Surrogate-model predictions

Compound, Space group, System, Theory, Remark, Result
wurtzite BeO, P63mc, interstitial Cr next to interstitial Na, ML-estimated HSE06, -, charge-conserving binding energy for Cr_i(+1) + Na_i(+1) → Cr_i–Na_i(+2) -0.55 eV
α-Al2O3, R-3c, Cl on O's site next to S on O's site, surrogate HSE06, -, stabilization energy of the pair in Cl_O(+1) + S_O(+2) → Cl_O–S_O(+3) -0.04 eV
α-GaN, -, nearest-neighbour pair of one Mo atom in place of a host Ga atom and substitutional F on the N site, estimated HSE06, shallow levels aren't counted, location of ε(+4/+3) above the valence band edge 0.65 eV
cubic diamond (C), -, N_C substitutional defect paired with a single Ni interstitial at nearest-neighbour distance, estimated HSE06, -, binding energy for all-neutral constituents 2.05 eV
monoclinic ZrO2, -, K on Zr's site next to interstitial Zr, surrogate HSE06, -, pair binding energy (K_Zr(-3) + Zr_i(+4) → K_Zr–Zr_i(+1)) 3.27 eV
quartz-type GeO2, -, carbon on the oxygen site next to tin at a germanium site, ML-estimated HSE06, shallow levels aren't counted, CBM-referenced depth of ε(+2/+1) 2.83 eV
alpha-quartz SiO2, P3221, one O atom in an interstitial position as a nearest neighbour of Ba on the Si sublattice, estimated HSE06, shallow levels aren't counted, transition level below conduction band (+2/+1) 6.79 eV
wurtzite AlN, P63mc, Si on Al's site next to interstitial K, ML-estimated HSE06, -, defect-pair binding energy for Si_Al(+1) + K_i(+1) → Si_Al–K_i(+2) -0.5 eV
zinc-blende InP, -, Cd at an In site next to a F interstitial, estimated HSE06, -, binding energy (positive if they attract) (between neutral defects) 0.88 eV
3C-SiC, F-43m, Ag occupying one C site paired with the Al-on-Si substitution at nearest-neighbour distance, surrogate HSE06, -, Fermi-level-dependent binding energy at the conduction band's bottom -0.64 eV
beta-Ga2O3, C2/m, P at an O site paired with a vacant O site, ML-HSE06, shallow levels aren't counted, +1/-1 thermodynamic level (from VBM) 3.36 eV
C-type Sc2O3, -, Al on the Sc site next to Ba at a Sc site, ML-HSE06, -, binding energy (positive if they attract) (Al_Sc(0) + Ba_Sc(0) → Al_Sc–Ba_Sc(0)) 0.96 eV
silicon, -, N at an interstitial site directly beside Co occupying one Si site, estimated HSE06, shallow levels aren't counted, transition level above valence band (0/-1) 1.09 eV
zinc-blende CdTe, F-43m, complex of Ge on the Cd site and a Mo_Cd substitution, estimated HSE06, -, neutral complex dissociation energy 0.2 eV
fluorite CaF2, -, As on F's site next to Ga on Ca's site, ML-predicted HSE06, shallow levels aren't counted, ε(-1/-3) above the valence band maximum 8.45 eV
monoclinic HfO2, P21/c, K at a Hf site paired with Nb in place of one Hf atom, ML-HSE06, shallow levels aren't counted, ε(-3/-4) above the valence band maximum 5.31 eV
diamond-cubic Ge, Fd-3m, P on the Ge sublattice with one S atom in place of a host Ge atom as its nearest neighbour, ML-predicted HSE06, -, binding energy (positive if they attract) (P_Ge(+1) + S_Ge(0) → P_Ge–S_Ge(+1)) 0.92 eV
cubic BN, -, Cd_B substitutional defect next to P on the N sublattice, surrogate HSE06, -, fixed-charge binding energy for Cd_B(0) + P_N(+1) → Cd_B–P_N(+1) 2.22 eV
bixbyite In2O3, -, As_O-W_In complex, ML-predicted HSE06, shallow levels aren't counted, transition level for +8/+6 relative to the VBM 0.53 eV
ZrSiO4, I41/amd, As_Si-Zr_O complex, ML-predicted HSE06, shallow levels aren't counted, (0/-1) level measured from the valence band maximum 4.54 eV
tetragonal SrTiO3, I4/mcm, Hf on the Sr sublattice and substitutional Mo on the Sr site on neighbouring sites, ML-estimated HSE06, shallow levels aren't counted, +4/+3 ionization level above the VBM 2.44 eV
zinc-blende GaAs, F-43m, nearest-neighbor pair of niobium on the gallium site and a carbon atom occupying an arsenic site, ML-estimated HSE06, shallow levels aren't counted, transition level above valence band (+1/0) 0.7 eV
GaSb, F-43m, "Zr_Ga + V_Ga complex [+1], zinc-blende", ML-predicted r2SCAN, -, migration energy 1.86 eV
zinc-blende ZnSe, F-43m, one Sc atom in place of a host Zn atom paired with P on the Se sublattice at nearest-neighbour distance, ML-HSE06, -, binding energy (positive if they attract) (Fermi level at mid-gap) 0.65 eV
zinc-blende BAs, -, nearest-neighbour pair of the H interstitial and a single Sc atom replacing B, ML-predicted HSE06, -, binding energy of the neutral pair 0.37 eV
MgO, Fm-3m, "migration of interstitial S, rock-salt, charge -2", ML-HSE06, -, diffusion barrier 1.85 eV
hexagonal La2O3, -, C on La's site next to Sr on La's site, ML-estimated HSE06, shallow levels aren't counted, "+2/+1 level, VBM-referenced 0.71 eV"
HfZrO4, Pc, "Ba_Zr-Li_i complex, an ordered alloy", ML-estimated HSE06, -, charge-conserving binding energy for Ba_Zr(+1) + Li_i(+1) → Ba_Zr–Li_i(+2) 0.19 eV
orthorhombic YF3, -, 0 state of diffusing Pt interstitials, ML-estimated r2SCAN, -, energy barrier for diffusion (excluding formation) 1.09 eV
"SiGe, ordered as zinc blende (the real alloy is random)", -, interstitial F beside a Sb_Ge substitution, ML-HSE06, -, binding energy for Sb_Ge(+1) + F_i(-1) → Sb_Ge–F_i(0) 0.45 eV
β-Si3N4, P63/m, nearest-neighbor pair of a Li atom at an interstitial site and Ag in place of one Si atom, ML-estimated HSE06, -, binding energy (positive if they attract) (Ag_Si(-1) + Li_i(+1) → Ag_Si–Li_i(0)) 1.3 eV
SnO2, -, "interstitial Ta atoms, q = +2, rutile", surrogate r2SCAN, -, energy barrier for diffusion (excluding formation) 1.41 eV